Estimated by a model fitted to DFT

crystal & space group & case & theory & result \\
\hline
4H-SiC & #186 & pair made of a Bi dopant on a C site and a Cl dopant on a C site & surrogate HSE06 & binding energy E$_b$ (> 0 is attractive) for neutral defects 0.87 eV \\
monoclinic HfO$_2$ & #14 & O-vacancy-assisted migration of O-site N, +1 charge state & ML-estimated HSE06 & migration barrier 2.34 eV \\
wurtzite GaN & P63mc & Sn on Ga's site next to W on Ga's site & estimated HSE06 & binding energy E$_b$ (> 0 is attractive) for neutral defects 0.12 eV \\
Cu & - & Cu-vacancy-assisted migration of Cu-site Cr & surrogate r2SCAN & migration barrier 0.75 eV \\